Within ML-r²SCAN with HSE06's shift, 82.2SiO₂·6.7La₂O₃·4.4Al₂O₃·6.7ZnO glass (remark: a learned potential made the glass; this method failed a lab check) is found to have a predicted Tauc gap of 6.6 eV. Within ML-r²SCAN+rVV10, a neutral O vacancy in cubic RbNiSiTaO₆ (F-43m, No. 216) (O-rich conditions) is found to have an E_f of 5.8 eV. Within ML-DFT (r2SCAN), a neutral O vacancy in gadolinium orthoferrite (GdFeO₃) (O-rich conditions) is found to have an E_f of 4.9 eV. Within ML-DFT (r2SCAN), triclinic K₂MgZn₂Si₂H₁₀(010) (P-1, No. 2) is found to have an ionization energy of 4.6 eV. Substitutional N on the O site in hexagonal AgAlO₂ (P6₃/mmc, No. 194) was studied in ML-hybrid DFT (HSE06) (remark: further charges may be stable), where its acceptor ionization energy (0/−1) equals 1.0 eV. orthorhombic NaAl(GeN₂)₂ (Pbcn, No. 60) was studied in ML-DFT (r2SCAN), where its heat of formation equals -0.6 eV/atom. Within ML-r²SCAN+rVV10 with HSE06 band edges, Ag(111) on YOF(0001) is found to have an n-type barrier height of 3.2 eV. trigonal Rb₃Na₃Zn₂Hg₃O₈ (P-3m1, No. 164) was studied in ML-hybrid DFT (HSE06), where its predicted VBM–CBM gap equals 3.0 eV. Rh(111) on LaScO₃(100) was studied in ML-r²SCAN+rVV10 with HSE06 band edges, where its n-type barrier height equals 2.8 eV. Within ML-r²SCAN with hybrid band edges, amorphous La0.7Ta0.3O1.8 on SiGe (remark: a learned potential made the glass; this method failed a lab check) is found to have a CBO (La₀.₇Ta₀.₃O₁.₈ relative to SiGe) of 2.2 eV. orthorhombic BiCoO₃(001) (Pnma, No. 62) was studied in ML-DFT (r2SCAN), where its surface energy equals 0.7 J/m^2. The (101) surface of La8OsAu8Sn10 (I-4m2) was studied in ML-RPBE, where its ΔE_H (RPBE) equals -0.5 eV. Within ML-r²SCAN with HSE06 band edges, a film of YNi on 6H-SiC(000-1) (remark: this method failed a lab check) is found to have an n-type barrier height of 1.5 eV. orthorhombic Mg₂OS (Pmmn, No. 59) was studied in ML-r²SCAN and HSE06, where its low-frequency dielectric constant equals 14. Within ML-r²SCAN+rVV10, W3Mn20C6 (Fm-3m) is found to have a predicted VBM–CBM gap of 0.0 eV. CuGeSiAsSe (P21/c) was studied in ML-DFT (r2SCAN), where its predicted VBM–CBM gap equals 0.3 eV. LiNiAlF6 (P21/c) was studied in ML-r²SCAN+U, where its effective mass of electrons equals 38 m₀. Within ML-DFT (r2SCAN), La2Ag3Au4 (Fmmm) is found to have a predicted VBM–CBM gap of 0.0 eV. Within ML-DFT (r2SCAN), hexagonal Ti₆V₃Fe₃Sb₄ (P-62m, No. 189) is found to have a predicted VBM–CBM gap of 0.0 eV. 75.4SiO₂·14.3Al₂O₃·10.3MgO glass was studied in ML-r²SCAN+rVV10 (remark: a learned potential made the glass), where its Young's modulus equals 80 GPa. Within ML-DFT (r2SCAN), HfPt2 (Fd-3m) is found to have an ω_p of 3.8 eV. Y6NiS5 (C2/m) was studied in ML-hybrid DFT (HSE06), where its predicted VBM–CBM gap equals 0.0 eV. Ni2TeS3 (P-3m1) was studied in ML-r²SCAN+rVV10, where its predicted VBM–CBM gap equals 0.0 eV. Al₀.₄₃Hf₀.₄₁Y₀.₁₆O₁.₅₃₂N₀.₁₁₅ glass was studied in ML-r²SCAN+rVV10 (remark: a learned potential made the glass), where its density equals 6.5 g/cm^3.